Si₁₋ₓGeₓ (x = 0.09375)/Si heterojunction, strained to Si₀.₅Ge₀.₅ (001)
functional: ML-HSE06 with spin–orbit coupling
remark: this method failed a lab check
E_v(Si₀.₉₀₆₂₅Ge₀.₀₉₃₇₅) - E_v(Si): 0.05 eV

Zn0.25Mg0.75S0.4375Te0.5625/Al0.75Ga0.25As0.9375Sb0.0625 on AlSb(001)
functional: ML-HSE06 with spin–orbit coupling
remark: this method failed a lab check
E_v(Zn₀.₂₅Mg₀.₇₅S₀.₄₃₇₅Te₀.₅₆₂₅) - E_v(Al₀.₇₅Ga₀.₂₅As₀.₉₃₇₅Sb₀.₀₆₂₅): -0.89 eV

In₀.₃₁₂₅Al₀.₆₈₇₅As₀.₃₇₅Sb₀.₆₂₅/In₀.₇₅Al₀.₁₂₅Ga₀.₁₂₅As heterojunction, strained to InP (001)
functional: ML-HSE06 with spin–orbit coupling
remark: this method failed a lab check
E_v(In₀.₃₁₂₅Al₀.₆₈₇₅As₀.₃₇₅Sb₀.₆₂₅) - E_v(In₀.₇₅Al₀.₁₂₅Ga₀.₁₂₅As): 0.40 eV

Hg₀.₆₈₇₅Zn₀.₃₁₂₅S₀.₀₆₂₅Te₀.₉₃₇₅/CdTe heterojunction, strained to CdTe (001)
functional: ML-HSE06 with spin–orbit coupling
remark: this method failed a lab check
E_v(Hg₀.₆₈₇₅Zn₀.₃₁₂₅S₀.₀₆₂₅Te₀.₉₃₇₅) - E_v(CdTe): 0.38 eV

InₓAl₁₋ₓN (x = 0.0625)/In₀.₁₈₇₅Al₀.₄₃₇₅Ga₀.₃₇₅N heterojunction, strained to GaN (0001)
functional: ML-HSE06 with spin–orbit coupling
remark: this method failed a lab check
E_v(In₀.₀₆₂₅Al₀.₉₃₇₅N) - E_v(In₀.₁₈₇₅Al₀.₄₃₇₅Ga₀.₃₇₅N): -0.46 eV

InₓAl₁₋ₓAs (x = 0.625)/In₀.₀₆₂₅Al₀.₉₃₇₅As₀.₅₆₂₅Sb₀.₄₃₇₅ heterojunction, strained to InP (001)
functional: ML-HSE06 with spin–orbit coupling
remark: this method failed a lab check
E_v(In₀.₆₂₅Al₀.₃₇₅As) - E_v(In₀.₀₆₂₅Al₀.₉₃₇₅As₀.₅₆₂₅Sb₀.₄₃₇₅): -0.15 eV

Si0.09375Ge0.8125Sn0.09375/Si0.28125Ge0.71875 on Si0.75Ge0.25(110)
functional: ML-HSE06 with spin–orbit coupling
remark: this method failed a lab check
E_v(Si₀.₀₉₃₇₅Ge₀.₈₁₂₅Sn₀.₀₉₃₇₅) - E_v(Si₀.₂₈₁₂₅Ge₀.₇₁₈₇₅): 0.42 eV

Ge₁₋ₓSnₓ (x = 0.0625)/Si₁₋ₓGeₓ (x = 0.40625) heterojunction, strained to GaAs (001)
functional: ML-HSE06 with spin–orbit coupling
remark: this method failed a lab check
E_v(Ge₀.₉₃₇₅Sn₀.₀₆₂₅) - E_v(Si₀.₅₉₃₇₅Ge₀.₄₀₆₂₅): 0.54 eV

MgS/ZnS₀.₆₈₇₅Se₀.₀₆₂₅Te₀.₂₅ heterojunction, strained to GaAs (110)
functional: ML-HSE06 with spin–orbit coupling
remark: this method failed a lab check
E_v(MgS) - E_v(ZnS₀.₆₈₇₅Se₀.₀₆₂₅Te₀.₂₅): -1.88 eV

AlAs/Si0.5Ge0.5 on Si0.75Ge0.25(001)
functional: ML-HSE06 with spin–orbit coupling
remark: this method failed a lab check
E_v(AlAs) - E_v(Si₀.₅Ge₀.₅): -0.66 eV

ZnSe/InAs heterojunction, strained to In₀.₂₅Al₀.₇₅As (001)
functional: ML-HSE06 with spin–orbit coupling
remark: this method failed a lab check
E_v(ZnSe) - E_v(InAs): -1.05 eV

In0.5Ga0.5As0.875P0.125/AlAs on InP(001)
functional: ML-HSE06 with spin–orbit coupling
remark: this method failed a lab check
E_v(In₀.₅Ga₀.₅As₀.₈₇₅P₀.₁₂₅) - E_v(AlAs): 0.37 eV